Compound; Space group; System; Theory; Remark; Result
Hf4Ir3Sn; P4/mmm; (112) surface; ML-RPBE; -; E_ads of OH (RPBE) -1.67 eV
Ga2BeHf (111); P4/mmm; -; ML-PBEsol; -; E_vac − E_F 4.54 eV
CaLiCsS2; P3m1; -; ML-r²SCAN+rVV10; -; modulus of rigidity 19.5 GPa
amorphous Sb55Si29Ta16 oxide; -; -; ML-r2SCAN; a learned potential made the glass; static dielectric constant 11.8
ZnRb2P6H4N14; P-1; -; ML-r2SCAN; -; ion-clamped dielectric constant 3.39
PtCr2C (10-11); P63/mmc; -; ML-PBEsol; -; E_vac − E_F 4.66 eV
Pd alloyed with B (T = 850 K); -; -; ML-r2SCAN; -; ΔG_seg at grain boundaries -0.30 eV
F-terminated diamond(110)/PtIn2 interface; -; -; ML-r²SCAN with HSE06 band edges; this method failed a lab check; Schottky barrier height for electrons 0.67 eV